formula & method & remark & ΦBp [eV] \\
\hline
Ni2B/ZnS(001) & ML-r2SCAN with HSE06 band edges & this method failed a lab check & 2.05 \\
Pd2As/SiGe(100) & ML-r2SCAN with HSE06 band edges & this method failed a lab check & 0.27 \\
PdGa/3C-SiC(100) & ML-r2SCAN with HSE06 band edges & this method failed a lab check & 1.50 \\
NbTe2/AlN(000-1) & ML-r2SCAN with HSE06 band edges & this method failed a lab check & 2.10 \\
HfSn/diamond(111) & ML-r2SCAN with HSE06 band edges & this method failed a lab check & 1.36 \\
VSb2 on AlN(10-10) & ML-r2SCAN with HSE06 band edges & this method failed a lab check & 3.26 \\
PtSn2/4H-SiC(0001) & ML-r2SCAN with HSE06 band edges & this method failed a lab check & 1.63 \\
Sc5Si3 on Si(110), with segregated Y & ML-r2SCAN with HSE06 band edges & this method failed a lab check & 0.87 \\
NbCr2/AlGaN2(000-1) & ML-r2SCAN with HSE06 band edges & this method failed a lab check & 2.64 \\
V3Sb/BeTe(110) & ML-r2SCAN with HSE06 band edges & this method failed a lab check & 0.67 \\
ScNiSi/Ge(110) & ML-r2SCAN with HSE06 band edges & this method failed a lab check & 0.17 \\
RhIn/N-terminated diamond(111) & ML-r2SCAN with HSE06 band edges & this method failed a lab check & 4.25 \\
PtAl2/Si(110) & ML-r2SCAN with HSE06 band edges & this method failed a lab check & 0.43 \\
ZrB12/AlGaAs2(001) & ML-r2SCAN with HSE06 band edges & this method failed a lab check & 1.02 \\
Rh2P on Si(111), with segregated Sc & ML-r2SCAN with HSE06 band edges & this method failed a lab check & 0.65 \\
ScNi2Ga on ZnS(001) & ML-r2SCAN with HSE06 band edges & this method failed a lab check & 2.57 \\
ScNi2 on CdTe(001) & ML-r2SCAN with HSE06 band edges & this method failed a lab check & 1.03 \\
ErBi/AlN(10-10) & ML-r2SCAN with HSE06 band edges & this method failed a lab check; 4f levels left out & 3.28 \\
Mg/diamond(110) & ML-r2SCAN with HSE06 band edges & this method failed a lab check & 1.03 \\
LaH2/SiGe(110) & ML-r2SCAN with HSE06 band edges & this method failed a lab check & 0.46 \\
NbPtSi on GaN(0001) & ML-r2SCAN with HSE06 band edges & this method failed a lab check & 2.26 \\
RhO2 on ZnS(001) & ML-r2SCAN with HSE06 band edges & this method failed a lab check & 1.07 \\
BaGe6/c-BN(110) & ML-r2SCAN with HSE06 band edges & this method failed a lab check & 3.81 \\
Er on 6H-SiC(000-1) & ML-r2SCAN with HSE06 band edges & this method failed a lab check; 4f levels left out & 1.01 \\
LaNi3/AlN(0001) & ML-r2SCAN with HSE06 band edges & this method failed a lab check & 3.07 \\
AuCu/CdTe(001) & ML-r2SCAN with HSE06 band edges & this method failed a lab check & 0.83 \\
Zr5Ge3 on diamond(001) & ML-r2SCAN with HSE06 band edges & this method failed a lab check & 1.38 \\
ZrTe3/AlN(10-10) & ML-r2SCAN with HSE06 band edges & this method failed a lab check & 3.03 \\
V2H on GaSb(110) & ML-r2SCAN with HSE06 band edges & this method failed a lab check & 0.27 \\
Ta3Sn on 3C-SiC(001) & ML-r2SCAN with HSE06 band edges & this method failed a lab check & 1.82 \\
Re/ZnO(000-1) & ML-r2SCAN with HSE06 band edges & this method failed a lab check & 2.37 \\
PtAl2/6H-SiC(0001) & ML-r2SCAN with HSE06 band edges & this method failed a lab check & 1.57 \\